Machine-learning estimates, not calculations

Q: What does ML-predicted r2SCAN+rVV10 give for CaMg2As2(0001)/BaSe3(101)?
A: The work of separation is 0.8 J/m².

Q: What does ML-predicted r2SCAN+rVV10 give for C2/m NbSb2(20-1) on Pm-3n Nb3Au(100)?
A: The work of separation is 2.8 J/m².

Q: What does ML-predicted r2SCAN+rVV10 give for Bi2Ru2O7(110)/Cr2AlC(0001)?
A: The work of separation is 3.8 J/m².

Task: estimate the ML-predicted r2SCAN+rVV10 result for a film of Al(111) on TiSi(001) (FeB type) (remark: this method has passed no lab check, and failed one on pairs that react).
Answer: work of separation 2.3 J/m²

Q: What does ML-predicted r2SCAN+rVV10 give for MgAu(111)/SrF2(110) (remark: this method failed a lab check: work of separation)?
A: The work of separation is 1 J/m².

Q: What does ML-predicted r2SCAN+rVV10 give for Co2MnSi(211)/PbBr2(001) (remark: this method failed a lab check: work of separation)?
A: The work of separation is 0.9 J/m².

Task: estimate the ML-predicted r2SCAN+rVV10 result for OsAl2(001)/SiGe(110).
Answer: work of separation 2.3 J/m²

Task: estimate the ML-predicted r2SCAN+rVV10 result for BiTi8O7(010)/MoB(001).
Answer: work of separation 2.9 J/m²

Task: estimate the ML-predicted r2SCAN+rVV10 result for V5Si3(100)/Nb5Se4(100).
Answer: work of separation 1.9 J/m²

Q: What does ML-predicted r2SCAN+rVV10 give for Pd(110)/YGe3(001)?
A: The work of separation is 3.7 J/m².

Q: What does ML-predicted r2SCAN+rVV10 give for PdHg(110)/TaTe4(100)?
A: The work of separation is 0.9 J/m².

Task: estimate the ML-predicted r2SCAN+rVV10 result for Ir(100)/ZrH2(101).
Answer: work of separation 4.4 J/m²

Task: estimate the ML-predicted r2SCAN+rVV10 result for TbN(100)/BaHI(001).
Answer: work of separation 0.3 J/m²

Q: What does ML-predicted r2SCAN+rVV10 give for P63/mmc Mg(10-11) on P6/mmm MgB2(0001)?
A: The work of separation is 3.6 J/m².

Task: estimate the ML-predicted r2SCAN+rVV10 result for body-centered cubic W(110)/CsICl2(11-20) (remark: this method failed a lab check: work of separation).
Answer: work of separation 1.6 J/m²

Q: What does ML-predicted r2SCAN+rVV10 give for NbGa3(112)/Mo2GaC(0001)?
A: The work of separation is 4.4 J/m².